Estimates from a network trained on simulations for known or invented materials (not calculations)

When triclinic Na₅PuSc₃BiSbS₁₂ (P1̄, triclinic) (300 K) is calculated with ML-r²SCAN+rVV10, the isotopically pure lattice thermal conductivity is 1.63 W/(m K).
We ran ML-r²SCAN+rVV10 on orthorhombic Ba₂MgBi₂ (Cmc2₁, orthorhombic) (300 K) and found that its isotopically pure lattice thermal conductivity is 1.51 W/(m K).
When trigonal C₈H₇IO (P3m1, trigonal) (300 K) is calculated with ML-r²SCAN+rVV10, the isotopically pure lattice thermal conductivity is 1.66 W/(m K).
When triclinic C₁₆H₁₉N₂Sb (P1̄, triclinic) (300 K) is calculated with ML-r²SCAN, the isotopically pure lattice thermal conductivity is 1.22 W/(m K).
When CdZnS2 (P-4m2) is calculated with ML-r²SCAN+rVV10, the mean lattice thermal conductivity with one isotope of each element at 300 K by the Boltzmann equation in r2SCAN is 14.2 W/(m K).
When monoclinic NaLi₅Zn₃Se₅S₄ (C2, monoclinic) (300 K) is calculated with ML-r²SCAN+rVV10, the isotopically pure lattice thermal conductivity is 2.06 W/(m K).
We ran ML-r²SCAN+rVV10 on triclinic Sr₂InGa₃Si₂O₁₂ (P1̄, triclinic) (300 K) and found that its isotopically pure lattice thermal conductivity is 3.20 W/(m K).
We ran ML-r²SCAN on orthorhombic PbSi₃O₈ (Immm, orthorhombic) and found that its mean lattice thermal conductivity with one isotope of each element at 300 K by the Boltzmann equation in r2SCAN is 14.9 W/(m K).